Output of a DFT surrogate for materials that may not exist (not simulated directly).

Compound & Space group & Method & Result \\
\hline
SrInO3 & Pm-3m & ML-r2SCAN, quasi-harmonic to first order & r2SCAN-calculated average linear thermal expansivity at room temperature 14.7 ppm/°C \\
TiW3B8 & #123 & ML-r2SCAN, quasi-harmonic to first order & r2SCAN-calculated average linear thermal expansivity at room temperature 5.7 ppm/°C \\
GaAlTe3 & #1 & ML-r2SCAN+rVV10, quasi-harmonic to first order & r2SCAN-calculated average linear thermal expansivity at room temperature 9.4 ppm/°C \\
Nb6WFe & #139 & ML-r2SCAN & average linear thermal expansivity at room temperature 6.7 ppm/°C \\
Hf2Zn5Ni7Ag3 & #63 & ML-r2SCAN, quasi-harmonic to first order & r2SCAN-calculated average linear thermal expansivity at room temperature 13.9 ppm/°C \\
Zr3InN5 & #51 & ML-r2SCAN & average linear thermal expansivity at room temperature 7.3 ppm/°C \\
DyB3O6 (dysprosium metaborate) & #72 & ML-r2SCAN, quasi-harmonic to first order & r2SCAN-calculated average linear thermal expansivity at room temperature 4.1 ppm/°C \\
CsBeVS3 & #62 & ML-r2SCAN, quasi-harmonic to first order & r2SCAN-calculated average linear thermal expansivity at room temperature 18.2 ppm/°C \\